Surrogate-model predictions

According to estimated HSE06 hybrid DFT, a substitutional hafnium impurity at the zirconium site adjacent to a substitutional indium impurity at the zirconium site in monoclinic ZrO2 [P21/c, #14] has a pair binding energy for neutral defects (isolated defects minus complex) of -0.02 eV.

According to ML-estimated HSE06 hybrid DFT, Fe on Al's site next to Li on Al's site in θ-Al2O3 [C2/m] has a pair binding energy for (Fe_Al-Li_Al)⁺ from Fe_Al⁺ + Li_Al⁰ (isolated defects minus complex) of 0.55 eV.

According to ML-HSE06 hybrid DFT, Ag on Si's site next to interstitial Si in diamond cubic Si [Fd-3m] has a pair binding energy for E_F at midgap (isolated defects minus complex) of 3.01 eV.

At the ML-predicted r2SCAN meta-GGA level, hydrogen hopping between interstitial positions in tetragonal SrTiO3 (q = -1) shows a migration barrier of 0.89 eV.